Ba₂CaP₂ [Ibam], Sm_Ca by ML-HSE06 (remark: further charges may be stable; 4f levels left out) → (0/+) CTL above the VBM 1.52 eV
NiSi(011)/Ba₂SnO₄(001) contact by ML-r²SCAN+rVV10 with HSE06 band edges (remark: this method failed a lab check) → Ec − EF at the interface 0.51 eV
Al₁₀GaSb₅Te₈ [R3̄m] by ML-HSE06 → ΔEf -0.40 eV atom⁻¹
CaAl₂ZrO₆ [P1̄] by ML-r2SCAN → predicted energy gap 5.10 eV
As₂SeS₂ [P2₁/c] by ML-r2SCAN → modulus of rigidity (G) 11.4 GPa
RbK₂Na₆As₃ [P3̄m1] by ML-evGW0 → predicted energy gap 1.42 eV
Cs2PdP2 [P-1] by ML-r²SCAN+rVV10 → effective hole mass 1.25 mₑ
Bi₄Si₃O₁₂(110) on Ge₂ON₂(110) by ML-r²SCAN+rVV10 with HSE06 band edges → valence band discontinuity ΔEv (positive if higher in the film) 0.15 eV